Formula, Functional, Remark, Energy of formation ΔEf [eV/atom]
amorphous Al18.5Si16.6Y3.5O52.2N9.2, ML-r²SCAN+rVV10, a learned potential made the glass, -2.84